Estimates for ideal, clean interfaces

At the ML-r2SCAN+rVV10 level, inverse perovskite K₃AuO(110) on top of cubic antiperovskite Sr₃BiN(110) shows a work of separation of 1.41 J/m².
According to ML-r2SCAN+rVV10, orthorhombic PdSi(011) on top of hexagonal Hf(10-11) has a work of separation of 3.68 J/m².
At the ML-r2SCAN+rVV10 level, CuPd(110)/α-MoB-structured WB(112) (remark: this method has passed no lab check, and failed one on pairs that react) shows a work of separation of 3.83 J/m².
According to ML-r2SCAN+rVV10, Fm-3m VH2(111) on Fm-3m TiN(100) has a work of separation of 1.53 J/m².
According to ML-r2SCAN+rVV10, Pm-3m PrMg(100) on I4/mcm TiSb2(101) has a work of separation of 2.35 J/m².
According to ML-r2SCAN+rVV10, orthorhombic NbB(001) on top of rhombohedral LaAlO₃(10-14) (remark: this method failed a lab check: work of separation) has a work of separation of 1.59 J/m².
According to ML-r2SCAN+rVV10, orthorhombic Sr₂PdO₃(001) on top of hexagonal CdS(0001)A has a work of separation of 0.85 J/m².
At the ML-r2SCAN+rVV10 level, trigonal Ni₂In₃(0001) on top of face-centered cubic Au(111) shows a work of separation of 2.21 J/m².
At the ML-r2SCAN+rVV10 level, cubic Cu₃TaSe₄(100) on top of cubic CsPbCl₃(100) shows a work of separation of 0.59 J/m².
At the ML-r2SCAN+rVV10 level, fcc Cu(111) on top of monoclinic TaAs₂(10-1) shows a work of separation of 1.98 J/m².
At the ML-r2SCAN+rVV10 level, Pm-3m YZn(100) on Fd-3m YNi2(111) shows a work of separation of 3.11 J/m².
At the ML-r2SCAN+rVV10 level, cubic AgBr(111) on top of cubic CdS(111)A shows a work of separation of 0.86 J/m².